Estimates for ideal, clean interfaces

Within ML-r²SCAN+rVV10, ZrB12 (111) covered by W2C (010) is found to have a work per unit area to separate the interface into two free surfaces of 5.33 J/m².

Pm-3m VIr3(110) on R-3m Sb2Te3(0001) was studied in ML-r²SCAN+rVV10 (remark: this method failed a lab check: work of separation), where its work per unit area to separate the interface into two free surfaces equals 2.13 J/m².

P21/m Bi2In4S9(001) on Fd-3m La2Hf2O7(110) was studied in ML-r²SCAN+rVV10, where its work per unit area to separate the interface into two free surfaces equals 0.89 J/m².

TiW (100) [bcc (100)] covered by ZrS (001) was studied in ML-r²SCAN+rVV10, where its work per unit area to separate the interface into two free surfaces equals 2.28 J/m².

Pm-3m SmRh(111) on Pm-3m AuZn(111) was studied in ML-r²SCAN+rVV10, where its work per unit area to separate the interface into two free surfaces equals 3.01 J/m².

Within ML-r²SCAN+rVV10, TbNiSb (110) covered by ErSb (100) (remark: this method failed a lab check: work of separation) is found to have a work per unit area to separate the interface into two free surfaces of 1.53 J/m².

Within ML-r²SCAN+rVV10, NaF (100) covered by VIr3 (110) (remark: this method failed a lab check: work of separation) is found to have a work per unit area to separate the interface into two free surfaces of 0.66 J/m².

Within ML-r²SCAN+rVV10, SrCaSn (100) covered by RbDyO2 (0001) is found to have a work per unit area to separate the interface into two free surfaces of 0.67 J/m².

Within ML-r²SCAN+rVV10, P213 CoSi(111) on P63/mmc Ti3AlC2(0001) is found to have a work per unit area to separate the interface into two free surfaces of 5.01 J/m².

Within ML-r²SCAN+rVV10, TaO2 (100) covered by Ni3P (101) is found to have a work per unit area to separate the interface into two free surfaces of 1.63 J/m².

I41md TaP(103) on P63/mmc Dy(10-10) was studied in ML-r²SCAN+rVV10, where its work per unit area to separate the interface into two free surfaces equals 3.09 J/m².

Bi2GeO5 (100) covered by Ba3GeO (010) was studied in ML-r²SCAN+rVV10, where its work per unit area to separate the interface into two free surfaces equals 1.21 J/m².

LuNbO4 (110) covered by LiPd (10-10) was studied in ML-r²SCAN+rVV10 (remark: this method failed a lab check: work of separation), where its work per unit area to separate the interface into two free surfaces equals 1.42 J/m².

Within ML-r²SCAN+rVV10, TiS2 (0001) covered by YP (100) (remark: this method failed a lab check: work of separation) is found to have a work per unit area to separate the interface into two free surfaces of 0.7 J/m².

Within ML-r²SCAN+rVV10, I41/amd YSi2(001) on Pbam Ru5Si3(100) is found to have a work per unit area to separate the interface into two free surfaces of 4.52 J/m².

Ir(001) on B-ended ZrB2(0001) (aluminium diboride structure) was studied in ML-r²SCAN+rVV10 (remark: this method has passed no lab check, and failed one on pairs that react), where its reversible work per unit area to separate the interface into two free surfaces equals 5.49 J/m².

WO3 (−101) covered by Pt (111) was studied in ML-r²SCAN+rVV10 (remark: this method failed a lab check: a work of adhesion's change between two substrates), where its reversible work per unit area to separate the interface into two free surfaces equals 0.53 J/m².

Within ML-r²SCAN+rVV10, Ga2Se3 (010) covered by DyNiSb (110) is found to have a work per unit area to separate the interface into two free surfaces of 1.34 J/m².

Within ML-r²SCAN+rVV10, cubic ZnS (110) covered by Li (110) (remark: this method failed a lab check: work of separation) is found to have a work per unit area to separate the interface into two free surfaces of 1.18 J/m².

Within ML-r²SCAN+rVV10, hexagonal NbN (10-10) covered by V3Sb (110) is found to have a work per unit area to separate the interface into two free surfaces of 4.19 J/m².

Within ML-r²SCAN+rVV10, InF3 (11-20) covered by CrB (010) (remark: this method failed a lab check: work of separation) is found to have a work per unit area to separate the interface into two free surfaces of 1.82 J/m².

BaMg2As2 (0001) covered by Ir3Si (110) was studied in ML-r²SCAN+rVV10 (remark: this method failed a lab check: work of separation), where its work per unit area to separate the interface into two free surfaces equals 2.84 J/m².

Within ML-r²SCAN+rVV10, hexagonal GaN (11-20) covered by Ba3SiO5 (110) is found to have a work per unit area to separate the interface into two free surfaces of 1.75 J/m².

I4/mmm MoSi2(001) on P3121 IrGe4(0001) was studied in ML-r²SCAN+rVV10, where its work per unit area to separate the interface into two free surfaces equals 2.56 J/m².

P63/mmc MoS2(0001) on Pnma PbBi2S4(001) was studied in ML-r²SCAN+rVV10, where its work per unit area to separate the interface into two free surfaces equals 0.26 J/m².

Within ML-r²SCAN+rVV10, Im-3m Nb(111) on Fm-3m K2O(111) (remark: this method failed a lab check: work of separation) is found to have a work per unit area to separate the interface into two free surfaces of 2.09 J/m².

Within ML-r²SCAN+rVV10, La2Sn2O7 (100) covered by Sr4P2O (001) is found to have a work per unit area to separate the interface into two free surfaces of 2.58 J/m².

Ti (10-10) covered by NiSb (0001) was studied in ML-r²SCAN+rVV10, where its work per unit area to separate the interface into two free surfaces equals 4.57 J/m².

Within ML-r²SCAN+rVV10, CuAl2 (211) covered by MgAg (110) is found to have a work per unit area to separate the interface into two free surfaces of 2.08 J/m².

ScAl3 (110) covered by Pd4Se (100) was studied in ML-r²SCAN+rVV10, where its work per unit area to separate the interface into two free surfaces equals 4.41 J/m².

Within ML-r²SCAN+rVV10, Ag2GeO3 (001) covered by AlF3 (10-14) is found to have a work per unit area to separate the interface into two free surfaces of 1.55 J/m².

Within ML-r²SCAN+rVV10, CaNb2O6 (010) covered by YNi2 (100) (remark: this method failed a lab check: work of separation) is found to have a work per unit area to separate the interface into two free surfaces of 1.97 J/m².